Estimates for ideal, clean interfaces

ML-r²SCAN+rVV10 gives a 1T-PtTe2(0001)/silica(001) [P41212] junction (remark: this method failed a lab check: work of separation) an interface separation energy of 0.68 J/m².
ML-r²SCAN+rVV10 predicts that P-6m2 MoP(10-10) on Fd-3m LiGa(111) has an interface separation energy of 1.45 J/m².
ML-r²SCAN+rVV10 predicts that a face-centered cubic gold(100)/hexagonal aluminum diboride (0001) junction has an interface separation energy of 3.28 J/m².
ML-r²SCAN+rVV10 gives antimony(0001) in contact with MgB-terminated magnesium diboride (10−14) (remark: this method has passed no lab check, and failed one on pairs that react) a work of interfacial separation per unit area of 0.91 J/m².
ML-r²SCAN+rVV10 predicts that a hexagonal SrAg5(0001)/rhombohedral SnSb2Te4(0001) junction (remark: this method failed a lab check: work of separation) has an interface separation energy of 0.98 J/m².
ML-r²SCAN+rVV10 gives P6/mmm HfB2(11-20) on Pm-3m CoGa(111) an interface separation energy of 4.52 J/m².
ML-r²SCAN+rVV10 gives a CsCl-type YAg(111)/rhombohedral RbLaSe2(0001) junction (remark: this method failed a lab check: work of separation) an interface separation energy of 0.33 J/m².
ML-r²SCAN+rVV10 gives a cubic Cu3VS4(100)/tetragonal zinc gallium selenide (001) junction an interface separation energy of 1.27 J/m².